Crystal & Method & Remark & Density [g/cm³] \\
\hline
melt-quenched amorphous Si26.7Al12O41.1N20.2 & ML-r2SCAN+rVV10 & a learned potential made the glass & 2.77 \\
amorphous Al91Sc9 oxynitride with 50% N & ML-r2SCAN+rVV10 & a learned potential made the glass & 3.14 \\
melt-quenched amorphous Si18.1La13Al12.1O22.7N34.1 & ML-r2SCAN+rVV10 & a learned potential made the glass & 4.33 \\
melt-quenched amorphous Al27.2Si9.2B7.5O27.5N28.6 & ML-r2SCAN+rVV10 & a learned potential made the glass & 2.91 \\
melt-quenched amorphous indium tin magnesium gallium oxide (In0.33Sn0.28Mg0.26Ga0.13O1.51) & ML-r2SCAN+rVV10 & a learned potential made the glass & 5.88 \\
a-Fe-B-P-Ta (10 at.% B, 4 at.% P and 4 at.% Ta, balance Fe) & ML-r²SCAN & a learned potential made the glass & 7.99 \\
melt-quenched amorphous Se-As-Ga (37 at.% As and 5 at.% Ga, balance Se) & ML-r2SCAN+rVV10 & a learned potential made the glass & 4.47 \\
amorphous Sb12Ge10Te78 & ML-r2SCAN+rVV10 & a learned potential made the glass & 5.69 \\
melt-quenched amorphous Se-S-Sb (36 at.% S and 15 at.% Sb, balance Se) & ML-r2SCAN+rVV10 & a learned potential made the glass & 3.88 \\
melt-quenched amorphous Si19.2Y10.8Al9.2B2.5O30.9N27.4 & ML-r2SCAN+rVV10 & a learned potential made the glass & 3.58 \\
amorphous Pb59Ta41 oxide & ML-r2SCAN+rVV10 & a learned potential made the glass & 8.20 \\
amorphous Hf60Ti40 oxide & ML-r2SCAN+rVV10 & a learned potential made the glass & 7.41 \\
amorphous Fe84Zr10C6 & ML-r²SCAN & a learned potential made the glass & 7.45 \\
melt-quenched amorphous SnS9 & ML-r2SCAN+rVV10 & a learned potential made the glass & 2.50 \\
a-Co-Ta-Sr-Al (29 at.% Ta, 18 at.% Sr and 17 at.% Al, balance Co) & ML-r²SCAN & a learned potential made the glass & 8.05 \\
amorphous Sb21Ge28Te26S25 & ML-r2SCAN+rVV10 & a learned potential made the glass & 4.93 \\
amorphous Sn10Sb9Te72Se9 & ML-r2SCAN+rVV10 & a learned potential made the glass & 5.82 \\
melt-quenched amorphous Se-Te-W (34 at.% Te and 6 at.% W, balance Se) & ML-r2SCAN+rVV10 & a learned potential made the glass & 5.02 \\
melt-quenched amorphous Si25.2Na14.4Al5.4O33.5N21.4 & ML-r2SCAN+rVV10 & a learned potential made the glass & 2.65 \\
a-W-B-Ta (27 at.% B and 12 at.% Ta, balance W) & ML-r²SCAN & a learned potential made the glass & 16.44 \\
melt-quenched amorphous Si31.2Zr7.3O30.8N30.8 & ML-r2SCAN+rVV10 & a learned potential made the glass & 3.30 \\
melt-quenched amorphous Y–Sc–Al–Hf–O–N (28.2 at.% Y, 9.1 at.% Sc, 5.5 at.% Al, 2.7 at.% Hf, 24 at.% O and 30.5 at.% N) & ML-r2SCAN+rVV10 & a learned potential made the glass & 4.98 \\
a-Co-Fe-B (37 at.% Fe and 25 at.% B, balance Co) & ML-r²SCAN & a learned potential made the glass & 7.74 \\
melt-quenched amorphous Zn-B-O (cation ratio Zn:B = 83:17) & ML-r2SCAN+rVV10 & a learned potential made the glass & 4.99 \\
melt-quenched amorphous (Lu0.55Al0.35La0.1)2O3 & ML-r2SCAN+rVV10 & a learned potential made the glass & 7.07 \\
melt-quenched amorphous (Hf0.42Si0.36Ti0.22)O2 & ML-r2SCAN+rVV10 & a learned potential made the glass & 5.52 \\
melt-quenched amorphous tantalum lanthanum zinc aluminum oxide (Ta0.52La0.34Zn0.09Al0.05O1.975) & ML-r2SCAN+rVV10 & a learned potential made the glass & 7.15 \\
melt-quenched amorphous B16.4Al11.9Mg6.6Zr6.2O54.3N4.7 & ML-r2SCAN+rVV10 & a learned potential made the glass & 3.15 \\
melt-quenched amorphous Si34.2Al8O12.7N45.1 & ML-r2SCAN+rVV10 & a learned potential made the glass & 2.98 \\
melt-quenched amorphous Hf-S-As-Te (24 at.% S, 22 at.% As and 18 at.% Te, balance Hf) & ML-r2SCAN+rVV10 & a learned potential made the glass & 8.06 \\
amorphous Hf67Al28Fe5 oxide & ML-r2SCAN+rVV10 & a learned potential made the glass & 7.97 \\
melt-quenched amorphous Si-Te-Se-Ba (26 at.% Te, 26 at.% Se and 18 at.% Ba, balance Si) & ML-r2SCAN+rVV10 & a learned potential made the glass & 4.26 \\